crystal & space group & system & theory & remark & result \\
\hline
CsAc2AgO4(1 0 2) & #4 & - & ML-r2SCAN & - & VBM depth below vacuum 3.38 eV \\
Ca2ScAsO6 & #14 & - & ML-r²SCAN+rVV10 & - & estimated VBM–CBM gap 4.49 eV \\
lanthanum tristannide/gallium nitride (000-1) stack & - & - & ML-r²SCAN with HSE06 band edges & this method failed a lab check & n-type Schottky barrier height 1.21 eV \\
NiPd4Te3(1 1 2) & #139 & - & ML-r2SCAN & - & vacuum work function 4.70 eV \\
potassium tantalate (110)/La2TiO5(001) junction & - & - & ML-r²SCAN+rVV10 with HSE06 band edges & - & valence band offset ΔEv (positive if lower in La2TiO5) -0.37 eV \\
amorphous In76Sn20Ge4 oxide & - & - & ML-r²SCAN+rVV10 & a learned potential made the glass & elastic modulus 111 GPa \\
Al2(AsO4)(OH)3 & #12 & - & ML-HSE06 & - & ε_inf 2.64 \\
BaYAgSe3 & #63 & magnesium at the yttrium position (Mg_Y), at the allowed chemical potentials that minimize its formation energy & ML-r²SCAN+rVV10 with HSE06 band edges & further charges may be stable & defect formation enthalpy with the Fermi energy at midgap 0.07 eV \\
β-AlGa0.5In0.5O3/β-Ga1.75In0.25O3 heterostructure on β-Ga2O3(010) & - & - & an ML model of a dielectric-dependent hybrid + SOC & this method failed a lab check & conduction band offset ΔEc (positive if lower in β-AlIn0.5Ga0.5O3) -0.27 eV \\
SnSrTeSe & P4/m & - & ML-r²SCAN+rVV10 & without LO-TO splitting & highest optical phonon frequency at Γ 166 cm⁻¹ \\
β-In0.25Ga1.75O3/β-AlIn0.25Ga0.75O3 on β-Ga2O3(010) & - & - & an ML model of a dielectric-dependent hybrid + SOC & this method failed a lab check & valence band offset ΔEv (positive if lower in β-AlIn0.25Ga0.75O3) 0.04 eV \\
Pt(001) on LaOBr(001) (matlockite structure) & - & - & ML-r²SCAN+rVV10 with HSE06 band edges & - & n-type Schottky barrier height 2.08 eV \\
PtPb & P63/mmc & (21-30) surface & ML-r2SCAN & - & vacuum work function 4.22 eV \\
CaCrO4 & #2 & migration of the calcium vacancy, ion charge: 2, path: the easiest & ML-r²SCAN on a learned potential's paths & - & diffusion energy barrier 1.56 eV \\
amorphous Ta0.56Si0.37Nb0.07Ox & - & - & ML-r²SCAN with HSE06's shift & a learned potential made the glass; this method failed a lab check & estimated Tauc gap energy ET 4.77 eV \\
Cu2Ge2Te3 & #145 & - & ML-r2SCAN & - & estimated VBM–CBM gap 0.05 eV \\
CuIn3As2S2 & P-4m2 & (114) surface, from the bulk band edges & ML-r2SCAN & - & VBM depth below vacuum 4.90 eV \\
HfSnSe4 & P4122 & Hf migration by the interstitial mechanism, charge: 1, path: the easiest & ML-HSE06 on a learned potential's paths & - & diffusion energy barrier 1.41 eV \\
Sr5Ca35Zn32Ge8 & P4/mmm & - & ML-r2SCAN & - & shear modulus μ 27.2 GPa \\
Cd4BeSe5(1 1 0) & #36 & - & ML-r2SCAN & - & surface energy per unit area 0.33 J/m² \\
amorphous La–As–Te (42 at.% La, 18 at.% As and 40 at.% Te) & - & - & ML-r²SCAN+rVV10 & a learned potential made the glass & elastic modulus 41.4 GPa \\
GeMoO4(0 1 1) & #14 & - & ML-r²SCAN+U & - & VBM depth below vacuum 6.03 eV \\
yttrium nitride (100)/lanthanum yttrium oxide (100) junction & - & - & ML-r²SCAN+rVV10 with HSE06 band edges & - & valence band offset ΔEv (positive if lower in LaYO3) 2.47 eV \\
BeGeN2 & #33 & - & ML-r²SCAN+rVV10 & - & isotropic average of the lattice thermal conductivity tensor at room temperature without isotopic disorder (phonon Boltzmann equation, r2SCAN meta-GGA) 83 W m⁻¹ K⁻¹ \\
CdBeSe2 & #115 & selenium diffusing interstitially, path: the easiest & ML-r²SCAN+rVV10 on a learned potential's paths & - & diffusion energy barrier 0.29 eV \\
amorphous Ge–Si–As–Te (15 at.% Ge, 7 at.% Si, 37 at.% As and 41 at.% Te) & - & - & an ML model of a learned potential & - & density 4.92 g cm⁻³ \\
ZrCl2 & Pmmn & - & ML-r²SCAN+rVV10 and PBEsol+U & - & εs 10.0 \\
RbBS3 & #14 & arsenic at the sulfur position (As_S) & ML-r²SCAN+rVV10 with HSE06 band edges & further charges may be stable & ε(0/−1) − Ev 1.32 eV \\
β-AlGaO3/β-Al1.5Ga0.5O3 on β-In0.25Ga1.75O3(010) & - & - & an ML model of a dielectric-dependent hybrid + SOC & this method failed a lab check & conduction band offset ΔEc (positive if lower in β-AlGaO3) 0.37 eV \\
Ag3InHfO5 & P31m & - & ML-r2SCAN & - & ε_inf 5.37 \\
ZrMnAl2 & #31 & - & ML-r2SCAN & - & formation energy from the elements -0.41 eV/atom \\
aluminum(100)/thallium tetrafluoroaluminate (001) stack & - & - & ML-r²SCAN+rVV10 & this method failed a lab check & work of separation W_sep 0.24 J/m² \\